Surrogate-model predictions

| Compound | Functional | Remark | Result |
|---|---|---|---|
| YGe(111)/Cu2ZnSiS4(010) stack | ML-estimated r2SCAN+rVV10 | this method failed a lab check: work of separation | separation work 0.88 J/m² |
| In(110)/La2BiO2(103) stack | ML-estimated r2SCAN+rVV10 | - | separation work 0.85 J/m² |
| K(110) on Al-ended AlB2(0001) | ML-estimated r2SCAN+rVV10 | this method has passed no lab check, and failed one on pairs that react | ideal work of separation (W_sep) 0.81 J/m² |
| P6/mmm YSi2(10-11) on Pm-3m AuZn(111) | ML-estimated r2SCAN+rVV10 | - | separation work 1.93 J/m² |
| Li(111)/Y2C3(110) stack | ML-estimated r2SCAN+rVV10 | - | separation work 1.69 J/m² |
| Al(001) on Li3PO4(010) | ML-estimated r2SCAN+rVV10 | this method failed a lab check: a work of adhesion's change between two substrates | ideal work of separation (W_sep) 0.45 J/m² |
| rhombohedral GeTe(11-20)/Xe(110) stack | ML-estimated r2SCAN+rVV10 | - | separation work 0.19 J/m² |
| Ti(0001)/TaN(11-20) (P-6m2) stack | ML-estimated r2SCAN+rVV10 | - | separation work 5.15 J/m² |
| Im-3m V(111) on P6/mmm LaCu2(10-11) | ML-estimated r2SCAN+rVV10 | - | separation work 2.98 J/m² |
| Cu3Sn(100)/Pd5B2(100) stack | ML-estimated r2SCAN+rVV10 | - | separation work 2.84 J/m² |
| Pt3Ge2(001)/Bi4Se3(0001) stack | ML-estimated r2SCAN+rVV10 | - | separation work 0.77 J/m² |
| Zr(10-10)/BaPd(010) stack | ML-estimated r2SCAN+rVV10 | - | separation work 1.77 J/m² |
| YMg(100)/hexagonal NbN(10-11) stack | ML-estimated r2SCAN+rVV10 | - | separation work 3.3 J/m² |
| YInO3(10-10)/KGa3(112) stack | ML-estimated r2SCAN+rVV10 | - | separation work 1 J/m² |
| V3Sb(100)/Cs2PtCl6(100) stack | ML-estimated r2SCAN+rVV10 | this method failed a lab check: work of separation | separation work 0.55 J/m² |
| R-3 ZnTiO3(10-14) on P42/nmc HfO2(100) | ML-estimated r2SCAN+rVV10 | - | separation work 1.83 J/m² |
| Na3P(0001)/RbLaSe2(0001) stack | ML-estimated r2SCAN+rVV10 | - | separation work 0.59 J/m² |
| FeAl6(100)/Mo2N(001) stack | ML-estimated r2SCAN+rVV10 | - | separation work 3.05 J/m² |
| Mo(110) on TaSi2(11−21) | ML-estimated r2SCAN+rVV10 | this method has passed no lab check, and failed one on pairs that react | ideal work of separation (W_sep) 4.42 J/m² |
| CoGe(100)/Hf(10-11) stack | ML-estimated r2SCAN+rVV10 | - | separation work 4.7 J/m² |
| In2S3(001)/MoO3(100) stack | ML-estimated r2SCAN+rVV10 | - | separation work 0.35 J/m² |
| MnPt(110)/ZrGe(001) stack | ML-estimated r2SCAN+rVV10 | - | separation work 3.28 J/m² |
| ThS2(001)/Bi2Te3(0001) stack | ML-estimated r2SCAN+rVV10 | - | separation work 0.48 J/m² |
| ZnAl2Se4(100)/RuAs2(010) stack | ML-estimated r2SCAN+rVV10 | - | separation work 0.62 J/m² |